Estimated by a model fitted to DFT

Calculations on Pm-3m TaIr3(111) on P3121 AlPO4(0001) with estimated r2SCAN+rVV10 (remark: this method failed a lab check: work of separation) yield a W_sep of 1.94 J/m^2.
With estimated r2SCAN+rVV10, we obtain for P21/c Ba2TiO4(001) on Pm-3m SrTiO3(100) a W_sep of 1.33 J/m^2.